# ML estimates for real and hypothetical materials (not first-principles results)

Compound, Space group, Theory, Elastic constant (C11) [GPa]
rubidium gold tantalum selenide (RbAu₂TaSe₄), "P3m1, no. 156", ML-r²SCAN+rVV10 and r²SCAN, 47
MgInSb4Pd14, Amm2, ML-DFT-r2SCAN, 192
titanium iron cobalt silicide (TiFeCoSi), "R-3m, no. 166", ML-DFT-r2SCAN, 394
Al₂B₄HfY, "P-6m2, no. 187", ML-DFT-r2SCAN, 379
BaNi₃S₆Sb₂, "Immm, no. 71", ML-r²SCAN+rVV10, 95
Ge₂La₄STe, "R-3m, no. 166", ML-r²SCAN+rVV10, 110
BaSr2CaPt, P4/mmm, ML-DFT-r2SCAN, 43
Y8CO3S3, R-3m, ML-DFT-r2SCAN, 194
Ca2Cu3OsSn4, P-4m2, ML-DFT-r2SCAN, 109
ordered RhGa₀.₅In₀.₅, "Fm-3m, no. 225", ML-DFT-r2SCAN, 244
Cl₄LuMgSbSe₂, "Pc, no. 7", ML-r²SCAN+rVV10, 55
potassium tin sulfide (KSnS₂), "R3m, no. 160", ML-DFT-r2SCAN, 69
vanadium chromium boride (V₃Cr₂₀B₆), "Fm-3m, no. 225", ML-DFT-r2SCAN, 389
calcium iridium silver phosphide (Ca₂Ir₃AgP₄), "P-4m2, no. 115", ML-DFT-r2SCAN, 199
FeNbO₁₄P₄, "Pna2₁, no. 33", ML-r²SCAN+U, 116
SrCoCuCr2, I-4m2, ML-DFT-r2SCAN, 115